Estimated by a model fitted to DFT

1. Er (0001)/Ca5P3O12F (0001) interface: ML-r2SCAN+rVV10 (remark: this method failed a lab check: work of separation) work of separation 1.3 J m-2
2. Cmcm YSi(010) on I4/mcm Zr2Si(101): ML-r2SCAN+rVV10 work of separation 1.9 J m-2
3. I4/mmm NbGa3(101) on Fm-3m Pd(100): ML-r2SCAN+rVV10 work of separation 3.9 J m-2
4. Os (10-10)/hexagonal NbN (10-10) interface: ML-r2SCAN+rVV10 work of separation 3.4 J m-2
5. PdGa (110)/SnF4 (001) interface: ML-r2SCAN+rVV10 (remark: this method failed a lab check: work of separation) work of separation 0.8 J m-2
6. R-3m RbTbS2(0001) on C2/m BiSe2(10-1): ML-r2SCAN+rVV10 work of separation 0.5 J m-2
7. Ta (110)/LiGaO2 (100) (β-NaFeO2 type): ML-r2SCAN+rVV10 (remark: this method failed a lab check: a work of adhesion's change between two substrates) work of separation 2.6 J m-2
8. IrGe4 (10-10)/AlGaN2 (010) [wurtzite (10-10)] interface: ML-r2SCAN+rVV10 (remark: this method failed a lab check: work of separation) work of separation 1.8 J m-2
9. CaMg2N2 (10-11)/MgGeAs2 (110) interface: ML-r2SCAN+rVV10 work of separation 0.7 J m-2
10. Pd20Te7 (11-20)/Rh2P (111) interface: ML-r2SCAN+rVV10 work of separation 2.5 J m-2
11. VH2 (111)/CaSe (100) interface: ML-r2SCAN+rVV10 (remark: this method failed a lab check: work of separation) work of separation 0.5 J m-2
12. KSnAs (10-10)/BaMg2Bi2 (0001) interface: ML-r2SCAN+rVV10 work of separation 0.6 J m-2
13. PtIn2 (110)/Ho (10-11) interface: ML-r2SCAN+rVV10 work of separation 2.7 J m-2
14. ZrS (001)/CaMoO4 (001) interface: ML-r2SCAN+rVV10 (remark: this method failed a lab check: work of separation) work of separation 1.4 J m-2
15. TiN (001)/B-ended W2B (001) (CuAl2 type): ML-r2SCAN+rVV10 (remark: this method has passed no lab check, and failed one on pairs that react) work of separation 2.2 J m-2
16. WSi2 (001)/TaS2 (0001) interface: ML-r2SCAN+rVV10 work of separation 1.3 J m-2